Surrogate-model predictions

Within ML-estimated HSE06, N at an O site paired with P on the Hf site in monoclinic HfO2 is found to have a binding energy (positive if they attract) (N_O(+5) + P_Hf(+1) → N_O–P_Hf(+6)) of 0.86 eV.